Within ML-DFT (r2SCAN), orthorhombic F$_{2}$Ag$_{5}$Ge (Cmmm, no. 65) is found to have an unscreened Drude plasma energy of 4.58 eV.

Within ML-DFT (r2SCAN), cubic SmTa$_{26}$C$_{27}$ (Fm$\bar{3}$m, no. 225) is found to have an unscreened Drude plasma energy of 6.06 eV.

Within ML-DFT (r2SCAN), Co3Cu (R-3m) is found to have an unscreened Drude plasma energy of 7.24 eV.

monoclinic MnGeB$_{9}$Ru$_{7}$ (C2/c, no. 15) was studied in ML-DFT (r2SCAN), where its unscreened Drude plasma energy equals 2.54 eV.

Within ML-DFT (r2SCAN), La5CuIn4 (P4/mmm) is found to have an unscreened Drude plasma energy of 3.16 eV.

Within ML-DFT (r2SCAN), tetragonal Al$_{21}$Zn$_{7}$Fe$_{2}$Ir (P4/mmm, no. 123) is found to have an unscreened Drude plasma energy of 3.88 eV.

Within ML-DFT (r2SCAN), tetragonal SrNi$_{2}$ (I4$_{1}$/amd, no. 141) is found to have an unscreened Drude plasma energy of 2.88 eV.

tetragonal CrRh$_{2}$Pt (I$\bar{4}$m2, no. 119) was studied in ML-DFT (r2SCAN), where its unscreened Drude plasma energy equals 4.92 eV.

Within ML-DFT (r2SCAN), orthorhombic LiZn$_{6}$GeRh$_{5}$W$_{3}$ (Amm2, no. 38) is found to have an unscreened Drude plasma energy of 3.37 eV.

Within ML-DFT (r2SCAN), monoclinic La$_{4}$CoC (C2/c, no. 15) is found to have an unscreened Drude plasma energy of 2.03 eV.

orthorhombic Au$_{5}$Sn (Cmmm, no. 65) was studied in ML-DFT (r2SCAN), where its unscreened Drude plasma energy equals 7.04 eV.

La8Al12V12SnPd (P3m1) was studied in ML-DFT (r2SCAN), where its unscreened Drude plasma energy equals 1.69 eV.

orthorhombic Zr$_{2}$Ge$_{3}$Si (Pmma, no. 51) was studied in ML-DFT (r2SCAN), where its unscreened Drude plasma energy equals 3.38 eV.

Within ML-r2SCAN+rVV10, monoclinic Y$_{6}$TlSe$_{5}$ (C2/m, no. 12) is found to have an unscreened Drude plasma energy of 3.78 eV.

rhombohedral Mg$_{4}$Pd$_{3}$Au (R$\bar{3}$m, no. 166) was studied in ML-DFT (r2SCAN), where its unscreened Drude plasma energy equals 7.70 eV.

Within ML-DFT (r2SCAN), tetragonal ZrScZn$_{2}$ (P4/mmm, no. 123) is found to have an unscreened Drude plasma energy of 3.57 eV.

tetragonal TiPdAg$_{2}$ (I4/mmm, no. 139) was studied in ML-DFT (r2SCAN), where its unscreened Drude plasma energy equals 3.39 eV.

trigonal La$_{2}$F$_{3}$PtIn$_{2}$ (P3m1, no. 156) was studied in ML-DFT (r2SCAN), where its unscreened Drude plasma energy equals 3.39 eV.

orthorhombic LaNbO$_{2}$ (Cmcm, no. 63) was studied in ML-DFT (r2SCAN), where its unscreened Drude plasma energy equals 2.68 eV.

orthorhombic MgYNi$_{2}$Ge$_{4}$ (Amm2, no. 38) was studied in ML-DFT (r2SCAN), where its unscreened Drude plasma energy equals 4.78 eV.

tetragonal Yb$_{2}$IrAl$_{8}$ (P4/mmm, no. 123) was studied in ML-DFT (r2SCAN), where its unscreened Drude plasma energy equals 3.97 eV.

Within ML-DFT (r2SCAN), YRuGa5 (P4/mmm) is found to have an unscreened Drude plasma energy of 4.93 eV.

Within ML-DFT (r2SCAN), monoclinic Ni$_{8}$GaTe$_{2}$ (C2/m, no. 12) is found to have an unscreened Drude plasma energy of 3.07 eV.

monoclinic Ag$_{2}$Zn$_{2}$Au (C2/c, no. 15) was studied in ML-DFT (r2SCAN), where its unscreened Drude plasma energy equals 7.64 eV.